Calculated results with some random noise added

[approximate HSE] bromellite (beryllium monoxide), Li_Be-Li_Be complex: transition level ε(-1/0) measured down from the CBM = 8.97 eV
[approximate HSE] quartz-type germanium(IV) oxide, Al_Ge-N_O complex: transition level ε(-1/0) measured down from the CBM = 2.53 eV
[approximate HSE] α-quartz silicon(IV) oxide (P3221), Sn_Si-O_i complex: transition level ε(0/+1) measured down from the CBM = 5.86 eV